Estimated by a model fitted to DFT

Crystal & Method & Ideal work of separation [J/m²] \\
\hline
Pm-3n W(100) on Fm-3m Ir(100) & ML-estimated r²SCAN+rVV10 & 6.61 \\
Pm-3m YMg(100) on Im-3m Ra(110) & ML-estimated r²SCAN+rVV10 & 0.95 \\